Estimated by a model fitted to DFT

HfZrO4 in Pc, As on Zr's site next to Ta on Hf's site, an ordered alloy / ML-predicted HSE06 (remark: shallow levels aren't counted) / transition level ε(2+/0) measured from the VBM 3.33 eV
hexagonal lanthanum oxide, carbon–aluminum complex (C_i–Al_La) / ML-predicted HSE06 (remark: shallow levels aren't counted) / transition level ε(4+/2+) measured from the VBM 2.84 eV
2H-molybdenum disulfide, lithium–magnesium complex (Li_i–Mg_Mo) / ML-estimated HSE06 / E_bind for Mg_Mo′ + Li_i^{•} → (Mg_Mo–Li_i)^{×} (energy cost of separating the pair) 0.64 eV
alpha-Al2O3 in R-3c, Fe on Al's site next to Mn on Al's site / ML-predicted HSE06 / E_bind for E_F at the CBM (energy cost of separating the pair) -0.8 eV
baddeleyite (zirconia), zinc–strontium complex (Zn_Zr–Sr_Zr) / surrogate HSE06 (remark: shallow levels aren't counted) / transition level ε(1-/2-) measured from the VBM 1.22 eV
cubic indium oxide, carbon–zirconium complex (C_i–Zr_In) / ML-HSE06 / E_bind for Zr_In^{•} + C_i^{×} → (Zr_In–C_i)^{•} (energy cost of separating the pair) 0.33 eV
beta-Ga2O3 in C2/m, interstitial F next to interstitial Li / estimated HSE06 / E_bind for neutral defects (energy cost of separating the pair) 3.7 eV
4H-silicon carbide, oxygen–gallium complex (O_C–Ga_C) / ML-estimated HSE06 / E_bind for Ga_C′ + O_C^{••} → (Ga_C–O_C)^{•} (energy cost of separating the pair) 1.47 eV